Estimated by a model fitted to DFT

crystal  theory  remark  ideal work of separation [J/m^2]
Pnnm NiSb$_{2}$ (110) on top of P6$_{3}$/mmc Ti (10-11)  surrogate r2SCAN+rVV10  -  3.5
P-6m2 MoC (10-10) on top of Pnma LaYO$_{3}$ (001)  surrogate r2SCAN+rVV10  this method failed a lab check: work of separation  1.7
Fm-3m Rh (100) on top of P4$_{2}$/nmc Nb$_{4}$O$_{5}$ (100)  surrogate r2SCAN+rVV10  -  4.6
P6$_{3}$/mmc Er (0001) on top of P-62m Pd$_{2}$Si (10-10)  surrogate r2SCAN+rVV10  -  3.8
Fm-3m TiN (100) on top of I4/mmm Ca$_{4}$Bi$_{2}$O (001)  surrogate r2SCAN+rVV10  this method failed a lab check: work of separation  0.7
Fm-3m Ir (111) on top of P6$_{3}$/mcm Hf$_{5}$Al$_{3}$N (0001)  surrogate r2SCAN+rVV10  -  5.2
Pm-3m Ni$_{3}$Si (110) on top of Ia-3 Mg$_{3}$P$_{2}$ (110)  surrogate r2SCAN+rVV10  this method failed a lab check: work of separation  2.9
P6$_{3}$/mmc LaSeF (0001) on top of F-43m BeSe (111)A  surrogate r2SCAN+rVV10  -  1
P6/mmm TiB2(10-11) on Fm-3m BaF2(111)  surrogate r2SCAN+rVV10  this method failed a lab check: work of separation  0.8
P4/mmm Ba$_{2}$Nb$_{5}$O$_{9}$ (001) on top of F-43m ZnSe (110)  surrogate r2SCAN+rVV10  this method failed a lab check: work of separation  0.8
interface between Sr (111) and N-terminated Ta$_{2}$N (0001) (ε-Fe2N type)  surrogate r2SCAN+rVV10  this method has passed no lab check, and failed one on pairs that react  2.3
Pm-3m MgPd(110) on P63/mmc LiO(10-12)  surrogate r2SCAN+rVV10  this method failed a lab check: work of separation  3.6